Estimates for ideal, clean interfaces

[ML-r2SCAN+rVV10] SrMoO4(001)/Rh(001) interface (remark: this method failed a lab check: a work of adhesion's change between two substrates): interfacial work of separation = 1 J/m²
[ML-r2SCAN+rVV10] cubic GaSb(100) covered by cubic CoSi(100) (remark: this method failed a lab check: work of separation): interfacial work of separation = 1.9 J/m²
[ML-r2SCAN+rVV10] Pm-3m Pd3Sn(110) on Pm-3m KMgH3(110) (remark: this method failed a lab check: work of separation): interfacial work of separation = 2.1 J/m²
[ML-r2SCAN+rVV10] R-3c NaNO3(10-11) on Fd-3m C(110): interfacial work of separation = 0.4 J/m²
[ML-r2SCAN+rVV10] P63/mmc Tb(10-10) on I4/mmm La2O2Te(101) (remark: this method failed a lab check: work of separation): interfacial work of separation = 1.2 J/m²
[ML-r2SCAN+rVV10] hexagonal LaGa2(10-12) covered by hexagonal NiSb(10-11): interfacial work of separation = 2.4 J/m²
[ML-r2SCAN+rVV10] cubic AuZn(111) covered by orthorhombic AuSn4(001): interfacial work of separation = 1.5 J/m²
[ML-r2SCAN+rVV10] monoclinic Al2Ge2O7(100) covered by orthorhombic CuTe(001) (remark: this method failed a lab check: work of separation): interfacial work of separation = 0.3 J/m²